Machine-learning estimates, not calculations

With surrogate r²SCAN+rVV10, we obtain for a film of cerium(001) on molybdenum monoboride (110) (remark: this method has passed no lab check, and failed one on pairs that react) an interfacial work of separation of 3.29 J m⁻².

With surrogate r²SCAN+rVV10, we obtain for tetragonal lanthanum oxytelluride (101) with a CrB-type tantalum monoboride (001) overlayer (remark: this method failed a lab check: work of separation) an interfacial work of separation of 1.44 J m⁻².

Calculations on tetragonal VNi3(001) with an orthorhombic chrome carbide (001) overlayer with surrogate r²SCAN+rVV10 yield an interfacial work of separation of 5.63 J m⁻².

With surrogate r²SCAN+rVV10, we obtain for orthorhombic aluminum tetraoxycarbide (110) with an orthorhombic CsS(010) overlayer an interfacial work of separation of 0.83 J m⁻².

Calculations on cubic cadmium fluoride (111) with a hexagonal boron nitride (0001) overlayer with surrogate r²SCAN+rVV10 yield an interfacial work of separation of 0.34 J m⁻².

Calculations on chalcopyrite magnesium germanium phosphide (110) with a tetragonal trinickel phosphide (101) overlayer with surrogate r²SCAN+rVV10 (remark: this method failed a lab check: work of separation) yield an interfacial work of separation of 2.18 J m⁻².

Calculations on P213 PdGa(110) on Pm-3n W(100) with surrogate r²SCAN+rVV10 yield an interfacial work of separation of 4.12 J m⁻².

Calculations on B1 sodium hydride (100) with a rhombohedral PtTe(0001) overlayer with surrogate r²SCAN+rVV10 (remark: this method failed a lab check: work of separation) yield an interfacial work of separation of 0.43 J m⁻².

Calculations on rhombohedral cadmium chloride (0001) with a rhombohedral KErS2(0001) overlayer with surrogate r²SCAN+rVV10 yield an interfacial work of separation of 0.26 J m⁻².

Calculations on P4/nmm LaSF(101) on Pnma LaAsTe(001) with surrogate r²SCAN+rVV10 yield an interfacial work of separation of 1.25 J m⁻².

With surrogate r²SCAN+rVV10, we obtain for a film of palladium(111) on platinum silicide (210) (remark: this method has passed no lab check, and failed one on pairs that react) an interfacial work of separation of 3.49 J m⁻².

Calculations on tetragonal niobium arsenide (001) with a cubic tetrairon nitride (100) overlayer with surrogate r²SCAN+rVV10 yield an interfacial work of separation of 4.57 J m⁻².

Calculations on orthorhombic hafnium disilicide (021) with a hexagonal aluminum diboride (10-12) overlayer with surrogate r²SCAN+rVV10 yield an interfacial work of separation of 1.99 J m⁻².

With surrogate r²SCAN+rVV10, we obtain for Pnma ZrPtGe(100) on Fm-3m Ca(110) an interfacial work of separation of 2.51 J m⁻².

With surrogate r²SCAN+rVV10, we obtain for silicon carbide (110) [F-43m] with a cubic copper niobium sulfide (110) overlayer an interfacial work of separation of 1.44 J m⁻².

Calculations on hexagonal Ti2InN(0001) with a cubic Mo3Ga(111) overlayer with surrogate r²SCAN+rVV10 yield an interfacial work of separation of 4.43 J m⁻².

Calculations on cubic iridium(100) with a monoclinic Co2Al9(001) overlayer with surrogate r²SCAN+rVV10 yield an interfacial work of separation of 7.12 J m⁻².

With surrogate r²SCAN+rVV10, we obtain for Fm-3m Li2Te(111) on P63/mmc CaIn2P2(10-12) an interfacial work of separation of 0.56 J m⁻².

With surrogate r²SCAN+rVV10, we obtain for Pm-3m RuAl(100) on R-3m SmSI(0001) (remark: this method failed a lab check: work of separation) an interfacial work of separation of 1.08 J m⁻².

With surrogate r²SCAN+rVV10, we obtain for a film of cobalt aluminide (110) on barium fluoride (111) (remark: this method failed a lab check: a work of adhesion's change between two substrates) an interfacial work of separation of 0.56 J m⁻².

Calculations on cubic iron(110) with a hexagonal Ru7B3(0001) overlayer with surrogate r²SCAN+rVV10 yield an interfacial work of separation of 4.99 J m⁻².

With surrogate r²SCAN+rVV10, we obtain for orthorhombic BaPd(010) with an orthorhombic Pd3S(001) overlayer an interfacial work of separation of 2.26 J m⁻².

Calculations on P4/mbm Ta3B2(111) on P-62m TaN(10-11) with surrogate r²SCAN+rVV10 yield an interfacial work of separation of 3.97 J m⁻².

Calculations on rhombohedral neodymium aluminate (10-14) with a monoclinic zirconium triselenide (001) overlayer with surrogate r²SCAN+rVV10 yield an interfacial work of separation of 0.54 J m⁻².

Calculations on a film of strontium(111) on molybdenum diboride (10−14) with surrogate r²SCAN+rVV10 (remark: this method has passed no lab check, and failed one on pairs that react) yield an interfacial work of separation of 2.22 J m⁻².

With surrogate r²SCAN+rVV10, we obtain for Pm-3m LaPb3(110) on Cmcm Fe3Al2Si4(010) an interfacial work of separation of 2.22 J m⁻².

With surrogate r²SCAN+rVV10, we obtain for α-CaF2(111) with a hexagonal vanadium aluminum carbide (0001) overlayer (remark: this method failed a lab check: work of separation) an interfacial work of separation of 0.62 J m⁻².

With surrogate r²SCAN+rVV10, we obtain for face-centered cubic gold(111) with a tetragonal Pd4Se(100) overlayer an interfacial work of separation of 2.97 J m⁻².

Calculations on a film of bismuth(0001) on strontium molybdate (112) with surrogate r²SCAN+rVV10 (remark: this method failed a lab check: a work of adhesion's change between two substrates) yield an interfacial work of separation of 0.34 J m⁻².

Calculations on orthorhombic titanium digermanide (010) with a cubic lanthanum hexaboride (111) overlayer with surrogate r²SCAN+rVV10 yield an interfacial work of separation of 1.6 J m⁻².

Calculations on rhombohedral strontium nitride bromide (10-14) with a tetragonal InGaAs2(001) [zincblende (100)] overlayer with surrogate r²SCAN+rVV10 yield an interfacial work of separation of 1.13 J m⁻².

With surrogate r²SCAN+rVV10, we obtain for Pnma CsPbBr3(010) on Pnma SrZrO3(101) an interfacial work of separation of 0.99 J m⁻².